Q: What does ML-r²SCAN give for Y3TaNi4 [P4/mmm]?
A: The elastic constant C33 is 165 GPa.